According to ML-r2SCAN+rVV10, Tl(0001) on Ti-ended CaTiO3(010) (orthorhombic perovskite structure) (remark: this method failed a lab check) has a reversible work per unit area to separate the interface into two free surfaces of 0.60 J/m^2.